All results below come from a machine-learned surrogate that estimates what the named method would give; none is a calculation or measurement. Some random noise has been added.

Question: For the La(Sn)–Ni(i) pair in cassiterite (tin(IV) oxide), what is the pair binding energy (> 0 is attractive) for neutral defects in ML-estimated hybrid DFT (HSE06)? Answer: about 3.00 eV.
Evaluating the interstitial trapping energy for the defect in diamond cubic Si (Fd-3m) made by adding interstitial Al to a complex of one vacancy and four Mg on adjoining lattice sites (remark: all defects neutral) with ML-estimated hybrid DFT (HSE06) gives 3.9 eV.
According to ML-estimated r2SCAN+rVV10, the work of separation after relaxation for an interface holding C at 11.7 atoms per nm² between Pd(111) and BaO(001) (remark: this method failed a lab check: a work of adhesion's change between two substrates) equals 1.79 J m⁻².
ML-estimated hybrid DFT (HSE06) puts the capture energy (drop in energy on adding one neutral interstitial to the neutral cluster) for the vacancy-dopant cluster SV in diamond-cubic Ge with an interstitial Pt atom attached at about 3.4 eV.
The entry for interstitial Cu sitting between the Pd₂Si film and the Ge(111) surface (remark: an idealized interface) records the ML-estimated DFT (r2SCAN) energy of segregation (dopant at the optimal interface site minus dopant in the semiconductor) as -2.1 eV.
Result for a complex of antimony replacing oxygen and an aluminum interstitial in sinoite (disilicon dinitride oxide), ML-estimated hybrid DFT (HSE06) level, binding energy of the complex (neutral pair from neutral constituents, positive means attraction): about 3.95 eV.
In ML-estimated hybrid DFT (HSE06), the association energy (positive means attraction) for neutral defects associated with Y_B–N_As in cubic BAs (F-43m) is about 3.12 eV.
With ML-estimated hybrid DFT (HSE06), the binding energy (positive if they attract) (between neutral defects) for a complex of a Na atom occupying a W lattice site and a F atom occupying a S lattice site in 2H-WS₂ (P6₃/mmc) is 2.2 eV.
Result for N-ended Ta₂N(1̄21̄1) coated with TiN(001), with 1/2 ML of Cl at the boundary (remark: not checked against measurements), ML-estimated DFT (r2SCAN) level, work of adhesion (energy per area to part the interface into relaxed surfaces, leaving the impurity where the energy is lower): about 0.9 J m⁻².
The segregation energy (energy change on moving the dopant from inside the semiconductor to its most stable interface site) obtained with ML-estimated DFT (r2SCAN) for the H_i defect sitting between the NiSi₂ film and the Ge(111) surface (remark: an idealized interface) is about -1.0 eV.
For an interface between Cd and Si(100) containing the Sc_i defect (remark: an idealized interface), the ML-estimated DFT (r2SCAN) interfacial segregation energy (energy at the preferred interface site, taking the semiconductor interior as zero) is -1.74 eV.
With ML-estimated hybrid DFT (HSE06), the pairing energy (> 0 is attractive) for neutral defects for Cd on Si's site next to interstitial Cu in zinc-blende SiGe (F-43m, an ordered alloy) is 1.83 eV.
The table lists the ML-estimated hybrid DFT (HSE06) binding energy (positive if they attract) (between neutral defects) for the complex formed by the palladium interstitial and hydrogen at the oxygen position (Pd_i–H_O) in rock-salt MgO as about 6.0 eV.
Based on ML-estimated DFT (r2SCAN), the impurity-modified work of separation for Ag(001) deposited over a sheet density of 1.0e15 Cr atoms per cm² on PtCoO₂(011̄2) (remark: not checked against measurements) is estimated at 1.9 J m⁻².
